Surrogate-model predictions

Formula	Method	W_sep [J m⁻²]
I-42d CuInSe2(101) on P63mc CdBr2(0001)	estimated r²SCAN+rVV10	0.15
antiperovskite Ti₃InN(100)/hexagonal titanium monoselenide (101̄0) interface	estimated r²SCAN+rVV10	2.09